# Output of a DFT surrogate for possibly hypothetical materials

ML-r²SCAN run on orthorhombic HfAg2 (#63) finished: specific heat at constant volume at 298 K = 0.185 J/g·K
ML-r²SCAN+rVV10 run on monoclinic thallium tribromide (TlBr3) (#12) finished: specific heat at constant volume at 298 K = 0.221 J/g·K